| compound | space group | functional | result |
|---|---|---|---|
| GaLiGeO4 | I-4, no. 82 | ML-r²SCAN | clamped-ion permittivity ε∞ computed with the r2SCAN functional 2.93 |
| strontium palladium hydride Sr2PdH4 | Pnma, no. 62 | ML-HSE06 | high-frequency dielectric constant 5.47 |
| CuFeO2 | R-3 | ML-r2SCAN+U and HSE06 | high-frequency dielectric constant 5.40 |
| aluminum hafnium nitride AlHf3N5 | Pm, no. 6 | ML-r²SCAN | clamped-ion permittivity ε∞ computed with the r2SCAN functional 7.43 |
| cadmium manganese tungsten oxide Cd3Mn2W2O12 | P1, no. 1 | ML-HSE06, on the structure from r2SCAN+U | high-frequency dielectric constant 4.95 |
| lithium mercury chloride Li2HgCl4 | Fd-3m, no. 227 | ML-r²SCAN | clamped-ion permittivity ε∞ computed with the r2SCAN functional 3.37 |
| nickel strontium oxide NiSr7O8 | P3m1, no. 156 | ML-HSE06 | high-frequency dielectric constant 3.42 |
| CsMn4AsTe3 | Amm2 | ML-r²SCAN | high-frequency dielectric constant 6.30 |
| radium aluminum zirconium oxide RaAl2Zr2O8 | P-3, no. 147 | ML-r²SCAN | high-frequency dielectric constant 2.86 |
| RaSnSi3O9 | P-6c2 | ML-r²SCAN | clamped-ion permittivity ε∞ computed with the r2SCAN functional 2.78 |
| strontium scandium copper selenide SrScCuSe3 | Cmcm, no. 63 | ML-HSE06 | high-frequency dielectric constant 7.10 |
| Ag2MgSiTe4 | I-42m | ML-r²SCAN | high-frequency dielectric constant 8.1 |
| Cs2SrHgBi2 intermetallic | P2_1/m, no. 11 | ML-r²SCAN | clamped-ion permittivity ε∞ computed with the r2SCAN functional 8.6 |
| niobium tungsten oxide Nb2WO6 | P4_2/mnm, no. 136 | ML-HSE06 | high-frequency dielectric constant 10.0 |
| Cu2Hf3Ca13Si8O38 | P2_1/c, no. 14 | ML-HSE06 | high-frequency dielectric constant 3.52 |
| thallium bismuth tin telluride TlBiSn6Te8 | Fm-3m, no. 225 | ML-r2SCAN and r2SCAN+rVV10 | high-frequency dielectric constant 31.7 |
| K2BaV2P4O16 | P-1, no. 2 | ML-HSE06 | high-frequency dielectric constant 2.84 |
| tin zinc sulfide SnZn2S3 | Immm, no. 71 | ML-r²SCAN | high-frequency dielectric constant 9.8 |
| Rb2S3 | Cmc21 | ML-HSE06, on the structure from r2SCAN+rVV10 | HSE06 electronic dielectric constant 3.54 |
| CdZn5Mn4Ce2As6N14 | P1, no. 1 | ML-r²SCAN | clamped-ion permittivity ε∞ computed with the r2SCAN functional 11.1 |
| Mg6GeTeO11 | Fddd, no. 70 | ML-r²SCAN | clamped-ion permittivity ε∞ computed with the r2SCAN functional 3.13 |
| Cd5O6H2 | P-3m1, no. 164 | ML-r²SCAN | high-frequency dielectric constant 4.92 |
| lanthanum tungsten oxide La6WO12 | R-3, no. 148 | ML-r²SCAN | high-frequency dielectric constant 4.37 |
| orthorhombic barium indate | - | ML-HSE06 | high-frequency dielectric constant 3.87 |